Estimates, from a fitted model

Columns: ML-estimated bandgap [eV]; ML-estimated rigidity modulus [GPa]; ML-estimated enthalpy of formation [eV/at.]; ML-estimated volume per atom [Å³]
Ba0.95Sr0.05SnS2, 2.32 18 -1.4 28.5
In0.91Ga0.09P, 1.47 35 -0.36 24.9
Mg2Cd6GeSe10, 1.99 16 -0.8 26.8
Li1.02Ni0.3Mn0.7O2, 1.70 76 -2.0 8.71
MnGa2SnS5, 2.29 21 -0.8 22.6
Te0.4S0.6, 1.69 11 -0.01 27.0
Sn0.99Ge0.01Te, 0.22 21 -0.31 31.6
Cl6Hg7.5P3.6V0.4, 1.79 12 -0.55 24.4
monoclinic SrNb2P2O11 (Cm, #8), 3.43 49 -2.9 13.49
SiGeCN4, 4.73 39 -0.40 14.66
BaZnSrP2, 1.43 27 -1.1 26.8
Mn3RhPbO6, 1.66 51 -1.6 11.98
PrTe0.1O1.3H0.2, 2.81 50 -3.3 16.54
La2CdSe4, 1.92 22 -1.8 27.9
rhombohedral NaLuSe2 (R-3m, #166), 3.21 28 -1.9 24.6
Zn3(AsS4)2, 2.39 19 -0.50 22.1